Approximate values from a learned model for materials that may not exist (not calculations).

According to ML-r2SCAN+rVV10, P213 PdGa(111) on Pm-3m CsPbCl3(100) has a shortest distance across of 2.41 Å.

At the ML-r2SCAN+rVV10 level, rhombohedral Ba2NBr (R-3m, no. 166) shows a distance to the next conduction band of 1.90 eV.

At the ML-r2SCAN level, Mg5Ge3O (I4/mcm) shows a mean sound speed of 3.25 km/s.

According to ML-PBEsol, monoclinic MgCoAlTiN2 (P21/m, no. 11) has a lead of parallel spins over the best other order of -1 meV per magnetic atom.